# Properties predicted by machine learning (not calculations)

amorphous Ge0.4Si0.6O2/4H-SiC interface / ML-r2SCAN with hybrid band edges (remark: a learned potential made the glass; this method failed a lab check) / Ec(Si0.6Ge0.4O2) - Ec(4H-SiC): 1.66 eV
amorphous SnN0.19O1.71/GaN interface / ML-r2SCAN with hybrid band edges (remark: a learned potential made the glass; this method failed a lab check) / Ec(Sn1O1.71N0.19) - Ec(GaN): -1.07 eV
amorphous Si0.7P0.3O2.15/Si interface / ML-r2SCAN with hybrid band edges (remark: a learned potential made the glass; this method failed a lab check) / Ec(Si0.7P0.3O2.15) - Ec(Si): 3.33 eV
amorphous Mg0.9La0.1O0.64N0.27/InP interface / ML-r2SCAN with hybrid band edges (remark: a learned potential made the glass; this method failed a lab check) / Ec(Mg0.9La0.1O0.64N0.27) - Ec(InP): 1.22 eV
amorphous GeZnO3/InGaAs2 interface / ML-r2SCAN with hybrid band edges (remark: a learned potential made the glass; this method failed a lab check) / Ec(GeZnO3) - Ec(InGaAs2): 1.03 eV
amorphous Ge0.4Sn0.6O2/4H-SiC interface / ML-r2SCAN with hybrid band edges (remark: a learned potential made the glass; this method failed a lab check) / Ec(Sn0.6Ge0.4O2) - Ec(4H-SiC): -1.57 eV
amorphous MgN0.18O0.73/Si3Ge interface / ML-r2SCAN with hybrid band edges (remark: a learned potential made the glass; this method failed a lab check) / Ec(Mg1O0.73N0.18) - Ec(Si3Ge): 0.84 eV
amorphous Hf0.6La0.4O1.54N0.17/ML MoS2 interface / ML-r2SCAN with hybrid band edges (remark: a learned potential made the glass; this method failed a lab check) / Ec(Hf0.6La0.4O1.54N0.17) - Ec(MoS2): 3.09 eV
amorphous Si0.6B0.4S1.8/GaN interface / ML-r2SCAN with hybrid band edges (remark: a learned potential made the glass; this method failed a lab check) / Ec(Si0.6B0.4S1.8) - Ec(GaN): 2.53 eV
amorphous CaSiO3/4H-SiC interface / ML-r2SCAN with hybrid band edges (remark: a learned potential made the glass; this method failed a lab check) / Ec(CaSiO3) - Ec(4H-SiC): 1.48 eV
amorphous Si0.2Ti0.8O2/Si interface / ML-r2SCAN with hybrid band edges (remark: a learned potential made the glass; this method failed a lab check) / Ec(Ti0.8Si0.2O2) - Ec(Si): 0.36 eV
amorphous Sc0.9Sr0.1O1.45/ML MoS2 interface / ML-r2SCAN with hybrid band edges (remark: a learned potential made the glass; this method failed a lab check) / Ec(Sc0.9Sr0.1O1.45) - Ec(MoS2): 3.14 eV
amorphous Zr0.7La0.3O1.85/InGaP2 interface / ML-r2SCAN with hybrid band edges (remark: a learned potential made the glass; this method failed a lab check) / Ec(Zr0.7La0.3O1.85) - Ec(InGaP2): 1.65 eV
amorphous Lu2O3/ML MoTe2 interface / ML-r2SCAN with hybrid band edges (remark: a learned potential made the glass; this method failed a lab check) / Ec(Lu2O3) - Ec(MoTe2): 2.56 eV
amorphous B0.9Nb0.1O1.6/Si interface / ML-r2SCAN with hybrid band edges (remark: a learned potential made the glass; this method failed a lab check) / Ec(B0.9Nb0.1O1.6) - Ec(Si): 1.95 eV
amorphous Ta2Zr2O9/InAs interface / ML-r2SCAN with hybrid band edges (remark: a learned potential made the glass; this method failed a lab check) / Ec(Ta2Zr2O9) - Ec(InAs): 2.75 eV
amorphous Be0.9B0.1O0.64N0.27/GaN interface / ML-r2SCAN with hybrid band edges (remark: a learned potential made the glass; this method failed a lab check) / Ec(Be0.9B0.1O0.64N0.27) - Ec(GaN): 2.88 eV
amorphous Pr0.9Ti0.1O1.55/InGaAs2 interface / ML-r2SCAN with hybrid band edges (remark: a learned potential made the glass; this method failed a lab check; 4f levels left out) / Ec(Pr0.9Ti0.1O1.55) - Ec(InGaAs2): 2.71 eV
amorphous LaNbO4/Si interface / ML-r2SCAN with hybrid band edges (remark: a learned potential made the glass; this method failed a lab check) / Ec(LaNbO4) - Ec(Si): 1.05 eV
amorphous Ge0.9Sc0.1O1.42N0.35/ML MoS2 interface / ML-r2SCAN with hybrid band edges (remark: a learned potential made the glass; this method failed a lab check) / Ec(Ge0.9Sc0.1O1.42N0.35) - Ec(MoS2): 0.72 eV
amorphous Nb2Zr2O9 on SiGe3 / ML-r2SCAN with hybrid band edges (remark: a learned potential made the glass; this method failed a lab check) / Ec(Nb2Zr2O9) - Ec(SiGe3): 1.05 eV
amorphous Zr0.9Pr0.1O1.95 on InGaAs2 / ML-r2SCAN with hybrid band edges (remark: a learned potential made the glass; this method failed a lab check; 4f levels left out) / Ec(Zr0.9Pr0.1O1.95) - Ec(InGaAs2): 2.38 eV
amorphous Sc0.6La0.4O1.5/ML WSe2 interface / ML-r2SCAN with hybrid band edges (remark: a learned potential made the glass; this method failed a lab check) / Ec(Sc0.6La0.4O1.5) - Ec(WSe2): 2.78 eV
amorphous Zr0.6Nb0.4O1.6N0.4 on GaN / ML-r2SCAN with hybrid band edges (remark: a learned potential made the glass; this method failed a lab check) / Ec(Zr0.6Nb0.4O1.6N0.4) - Ec(GaN): 0.42 eV